Estimates, from a fitted model

Each compound, then its ML-estimated average atomic volume [Å³]
Ni$_{0.25}$Cu$_{0.75}$PrMn$_{2}$O$_{6}$: 10.88
Nd3Al2B2Cl3: 20.9
As$_{2.9}$P$_{1.1}$: 21.5
NaSO$_{3}$: 13.44
ordered BeSe$_{0.5}$S$_{0.5}$: 15.73
BaH$_{7}$CN$_{4}$F$_{5}$: 10.36
Al$_{2}$NiS$_{4}$: 18.37
SrH2S2O8: 12.02
CdH$_{2}$S$_{2}$: 18.09
LaCdSi: 24.6
K$_{2}$ZnI$_{4}$: 41.5
YAu$_{2}$Si$_{2}$: 18.05
Li$_{6}$CoMo$_{3}$W$_{3}$O$_{22}$: 12.23
Rb$_{3}$ScV$_{2}$O$_{8}$: 16.58
RbGa$_{6}$H$_{5}$S$_{6}$I$_{2}$: 23.3
Li7Si2: 15.97
Ag$_{2}$Co$_{0.25}$Ni$_{0.75}$FeF$_{7}$: 13.09
La$_{0.75}$Tb$_{2.25}$RuBr$_{3}$: 28.4
HoIn$_{5}$Ni$_{3}$SnRh: 18.71
Cu3P0.1Si0.9: 12.03
N$_{9}$H$_{7}$CrS$_{3}$: 11.87
SrNi$_{5}$: 14.46
SrP4Au2: 21.1
Bi$_{3}$DyO$_{3}$: 20.9
K$_{3}$HTe$_{2}$O$_{8}$: 15.13
Ca$_{2}$Tm$_{7}$ZrAgO$_{15}$: 13.60
Na$_{2}$O$_{7}$Si$_{2}$Sr$_{2}$: 13.85
NaTe3: 32.9
K3Ce0.01Pr0.99P2O8: 14.74
Rb$_{3}$Ga$_{3}$As$_{4}$: 28.7
NaAg$_{4}$Se$_{3}$: 22.1
Ca(AlH)$_{2}$: 15.21